Estimates, from a fitted model

Columns: ML-estimated band gap [eV]; ML-estimated volume modulus [GPa]
Cd₀.₉Ga₀.₁S 2.45 61
Ba₀.₉₄Sr₀.₀₆CuO₅H₆ 3.05 38.0
Cmce SrB2Te6 1.14 25.2
La₀.₉₂Nd₀.₀₈IO 4.67 33.7
AgHg₂AlSe₄ 0.97 49.5
Ho4GaBi0.9In0.1S9 2.06 70
K₂HgC₂ 2.67 22.9
RbCdLuTe₃ 1.78 20.9
K₂Mo₃S₃O₁₆ 2.97 26.9
K₄Sb₂PdCl₁₂ 1.76 17.0
Ga₀.₉₄In₀.₀₆Al₃Sb₄ 1.31 56
Sr0.85Ca0.15SiO3 7.00 95
KSbAs₂S₆ 2.08 18.4
SrMg₂Bi₂ 0.44 36.5
SrSnSeF 1.18 49.5
SrAs₂PbS₆ 2.05 31.6
KTa₂I₃O₁₃ 3.85 35.5
K₂AgPO₄ 3.68 43.8
AgTiPO5 2.89 98
Ca0.35Sn0.65Se 1.03 49.7
Mg2CuInSe4 1.82 53
Er₀.₃VBi₀.₇O₄ 2.60 96
Pr₃Ge₂S₈Br₀.₉Cl₀.₁ (C2/c, #15) 2.55 49.9
K3WO4Cl 5.14 26.3